Calculated results with some random noise added

Formula, Symmetry, System, Functional, Remark, Result
wurtzite GaN, -, complex of a Cd-on-Ga substitution and a Cd-on-Ga substitution, approximate HSE, -, E_bind for neutral pair from neutral constituents (positive if bound) 0.16 eV
α-Al2O3, R-3c, Cl on O's site next to Zr on Al's site, approximate HSE, -, E_bind for Fermi energy at the valence band edge (positive if bound) -0.27 eV
α-quartz SiO2, P3221, C on Si's site next to interstitial Cu, approximate HSE, the host may rearrange around C_Si–Cu_i(-1); C_Si–Cu_i can rearrange into a lower defect; the host may rearrange around Cu_i(-1), E_bind for C(Si)^{0} + Cu(i)^{-1} -> (C(Si)-Cu(i))^{-1} (positive if bound) 1.96 eV
3C-SiC, F-43m, complex of an Al-on-Si substitution and the C vacancy, approximate HSE, -, E_bind for Al(Si)^{-1} + V(C)^{+2} -> (Al(Si)-V(C))^{+1} (positive if bound) 0.9 eV
ordered Hf0.5Zr0.5O2, Pc, "complex of a La-on-Hf substitution and the O vacancy, atomically ordered alloy", approximate HSE, the host may rearrange around La_Hf(+2), E_bind for Fermi level at the host's own trapped hole's level (positive if bound) 0.84 eV
zinc-blende GaAs, F-43m, complex of an In-on-Ga substitution and a Si-on-Ga substitution, approximate HSE, -, E_bind for In(Ga)^{0} + Si(Ga)^{+1} -> (In(Ga)-Si(Ga))^{+1} (positive if bound) 0.12 eV
m-HfO2, -, complex of a C-on-O substitution and a Ca-on-Hf substitution, approximate HSE, -, E_bind for C(O)^{+2} + Ca(Hf)^{-2} -> (C(O)-Ca(Hf))^{0} (positive if bound) 1.65 eV
beta-Ga2O3, C2/m, Ca on Ga's site next to a vacancy of Ga, approximate HSE, Ca_Ga–v_Ga(0) can rearrange into a lower defect; Ca_Ga–v_Ga can rearrange into a lower defect; v_Ga can rearrange into a lower defect, E_bind for neutral pair from neutral constituents (positive if bound) 1.53 eV